Wherever a method is named below, the value is a machine-learned estimate of what it would give, not a calculation or measurement. Some random noise has been added.

The value we adopt for the ML-estimated HSE06 full dissociation energy (cost of separating the cluster into a vacancy and individual dopants, all neutral) of a monovacancy with two Sn and one Mg substituted in its first shell in silicon is about 4.06 eV.
The predicted total binding energy (fully separated minus clustered, neutral charge states throughout) for the Te2Al2V complex in germanium, using ML-estimated HSE06, is about 5.13 eV.
When the 1NN complex of a single Zr atom replacing Si with interstitial Al in SiGe, ordered as zinc blende (the real alloy is random) is treated with ML-estimated HSE06, the defect binding energy (pair and separate parts all uncharged, positive means bound) is 3.2 eV.
System: Mo at an interstitial site bound to the Mg2V cluster in silicon; functional: ML-estimated HSE06; capture energy (drop in energy on adding one neutral interstitial to the neutral cluster): about 2.1 eV.
In the case of the Mn interstitial directly beside the C interstitial in SiGe (F-43m), the complex binding energy (sum of the two neutral formation energies minus that of the neutral pair) from ML-estimated HSE06 is about 1.75 eV.
According to ML-estimated HSE06, the neutral-pair binding energy (positive when the pair is more stable than its separate neutral parts) for a pair of adjacent defects in Ge comprising one Ca atom in place of a host Ge atom and Bi at a site normally held by Ge equals about 1.9 eV.
System: the Be3AsV complex in Ge; functional: ML-estimated HSE06; total association energy (energy released when the vacancy and all dopants come together, all species neutral): about 3.9 eV.
